rhombohedral Mg3Ag15Pb7Cl50 in R-3, rhombohedral by ML-r2SCAN+rVV10 -> E_f -1.05 eV atom⁻¹
Si0.84Sc0.16O1.444N0.317 glass by ML-HSE (remark: a learned potential made the glass) -> estimated energy gap including band tails 4.62 eV
monolayer zirconium trisulfide/vanadium ditelluride by ML-r2SCAN+rVV10 -> unrelaxed work of adhesion 0.30 J/m^2
tetragonal Zr14In2Ni7Pd in P-4m2, tetragonal by ML-GGA-PBEsol -> estimated Eg 0.00 eV
La0.5Bi0.5Al0.5Lu0.5O3/K0.5Ag0.5NbO3 on PbTiO3(001) by an ML model of a dielectric-dependent hybrid + spin-orbit coupling (remark: this method failed a lab check) -> valence band offset of La0.5Bi0.5Al0.5Lu0.5O3 with respect to K0.5Ag0.5NbO3 0.48 eV
MnRh4 in Cmmm by ML-r2SCAN, quasi-harmonic to first order -> r²SCAN orientation-averaged coefficient of linear thermal expansion at 300 K 9.6 ppm/K
monoclinic ordered VW2.5Mo2.5 in C2/m, monoclinic by ML-r²SCAN -> Drude plasma frequency 6.39 eV
tetragonal Ba3Mg8C4 in I4/mmm, tetragonal, (101) surface plane by ML-r²SCAN -> E_vac − EF 2.61 eV
orthorhombic Sr2Sb2O7 in Cmc21, orthorhombic, Sr vacancy diffusion, ion charge: 2, path: the easiest by ML-r2SCAN on a learned potential's paths -> barrier height for migration 2.52 eV
cubic Au in Pm-3n, cubic, isolated Zn impurity by ML-r²SCAN -> E_sol relative to the pure solute element -0.50 eV
(SiO2)0.78(Ta2O5)0.11(B2O3)0.11 glass by ML-r2SCAN with HSE06's shift (remark: a learned potential made the glass; this method failed a lab check) -> estimated optical band gap Eg from the Tauc plot 5.56 eV
(SiO2)0.795(Al2O3)0.12(Sc2O3)0.084 glass by ML-HSE (remark: a learned potential made the glass) -> estimated energy gap including band tails 5.71 eV